Rough figures, taken from calculations and perturbed at random

C [Fd-3m], single Al atom replacing C adjacent to a single H interstitial by approximate HSE06 -> -1/-2 level, VBM-referenced 5.03 eV
polar orthorhombic HfO2, Al on Hf's site next to F on O's site by approximate HSE06 (remark: the host may rearrange around Al_Hf–F_O(+2)) -> ε(+2/+1) − E_V 0.27 eV
cubic BN, N vacancy by approximate HSE06 (remark: v_N can rearrange into a lower defect) -> +2/+1 level, VBM-referenced 0.59 eV
3C-SiC, complex of the H interstitial and N occupying one C site at nearest-neighbour separation by approximate HSE06 -> charge-neutral pair binding energy 2.18 eV